Properties predicted by machine learning for known or invented materials

With ML-DFT (r2SCAN), we obtain for Ba3 La1 Ni14 Si1 Th3 (Pmc2$_1$) a states at Fermi level of 0.61 per eV per atom.
Calculations on F6 K1 Sb1 (R-3) with ML-DFT (r2SCAN) yield a vibrational free energy (50 K) of 51.0 meV/atom.
Calculations on C5 Ca2 Co3 Sr2 (C2/m) with ML-DFT (r2SCAN) yield a mean sound speed of 3.08 km/s.
Calculations on Cu1 O1 Pd5 (P4/mmm) with ML-DFT (r2SCAN) yield a hydrostatic bulk modulus of 171 GPa.
With ML-r²SCAN+rVV10 shifted to the HSE06 gap, we obtain for Br7 Nb1 P1 Se2 (P-1) a refractive index at long wavelengths of 2.35.
Calculations on Sr7Gd4Zn2B6H18O15 (I4/m) with ML-DFT (r2SCAN) yield a vibrational free energy (600 K) of 34 meV/atom.
With ML-DFT (r2SCAN), we obtain for Ag6 Au5 Pt1 (Immm) an absorption of a small sphere in water (700 to 1350 nm) of 2.67 μm²/μm³.
With ML-DFT (r2SCAN), we obtain for Ag1 Al1 S1 Te1 (I2$_1$2$_1$2$_1$) a largest thickness coupling k2 of 0.90 %.
Calculations on Br1 Ca3 Zn8 (R-3m) with ML-DFT (r2SCAN) yield an elastic constant (C13) of 36 GPa.
Calculations on As2 Cu1 La2 O2 Zn1 (P-4m2) with ML-DFT (r2SCAN) yield a mean phonon frequency of 192 cm-1.
With ML-r²SCAN+U, we obtain for Li4 O3 Zn1 (Cc) a density of 3.17 g/cm³.
With ML-DFT (r2SCAN), we obtain for Mn2 Nd1 (Cmcm) an interband ε2 (3 eV) of 11.9.